Machine-learning estimates, not calculations

With estimated r2SCAN+rVV10, we obtain for a wurtzite-stannite Cu₂MgSiS₄(010)/hexagonal MoSe₂(0001) junction a work per unit area to separate the interface into two free surfaces of 0.27 J/m². With estimated r2SCAN+rVV10, we obtain for P-3m1 ZrSe2(0001) on R-3m RbNdSe2(10-11) a work per unit area to separate the interface into two free surfaces of 0.25 J/m². Calculations on a tetragonal Zr₉S₂(001)/tetragonal TiAl(001) junction with estimated r2SCAN+rVV10 yield a work per unit area to separate the interface into two free surfaces of 3.89 J/m². Calculations on a C11b TaNi₂(110)/cubic CaTe(100) junction with estimated r2SCAN+rVV10 (remark: this method failed a lab check: work of separation) yield a work per unit area to separate the interface into two free surfaces of 1.22 J/m². With estimated r2SCAN+rVV10, we obtain for Pb(001) bonded to BaO-terminated BaZrO₃(001) (remark: this method failed a lab check: a work of adhesion's change between two substrates) a reversible work per unit area to separate the interface into two free surfaces of 0.49 J/m². Calculations on Pm-3m SmRh(110) on I4/mmm Pt2Si(101) with estimated r2SCAN+rVV10 yield a work per unit area to separate the interface into two free surfaces of 2.96 J/m². With estimated r2SCAN+rVV10, we obtain for P63/mmc Ta2GaC(0001) on I41/amd WB(001) a work per unit area to separate the interface into two free surfaces of 5.78 J/m². Calculations on Fm-3m PmPo(100) on C2 Ni5Ge3(100) with estimated r2SCAN+rVV10 yield a work per unit area to separate the interface into two free surfaces of 2.18 J/m². Calculations on P4/mbm Mo3B2(100) on Pm-3m ScRh3(100) with estimated r2SCAN+rVV10 yield a work per unit area to separate the interface into two free surfaces of 5.28 J/m². Calculations on a cubic spinel ZnAl₂S₄(110)/orthorhombic Sr₂SnS₄(010) junction with estimated r2SCAN+rVV10 yield a work per unit area to separate the interface into two free surfaces of 0.65 J/m². With estimated r2SCAN+rVV10, we obtain for a monoclinic HfSe₃(001)/rhombohedral LaAlO₃(112̄0) junction a work per unit area to separate the interface into two free surfaces of 0.42 J/m². Calculations on a face-centered cubic Au(100)/orthorhombic BaMgF₄(010) junction with estimated r2SCAN+rVV10 (remark: this method failed a lab check: work of separation) yield a work per unit area to separate the interface into two free surfaces of 0.44 J/m². With estimated r2SCAN+rVV10, we obtain for Cmcm CaTi2O4(010) on Fm-3m K2PtCl6(100) (remark: this method failed a lab check: work of separation) a work per unit area to separate the interface into two free surfaces of 1.16 J/m². Calculations on Fd-3m YPt2(100) on Pnma Ru2Si(100) with estimated r2SCAN+rVV10 yield a work per unit area to separate the interface into two free surfaces of 4.05 J/m². With estimated r2SCAN+rVV10, we obtain for Pb(111) on TiO2(001) (anatase structure) (remark: this method failed a lab check: a work of adhesion's change between two substrates) a reversible work per unit area to separate the interface into two free surfaces of 0.54 J/m². With estimated r2SCAN+rVV10, we obtain for an inverse perovskite Ti₃AlN(110)/orthorhombic ScAlN₂(110) [wurtzite (10-10)] junction (remark: this method failed a lab check: work of separation) a work per unit area to separate the interface into two free surfaces of 3.12 J/m².